MoFe₂TlNF₁₀ [P321] by ML-DFT-r2SCAN → electron effective mass 25 m_0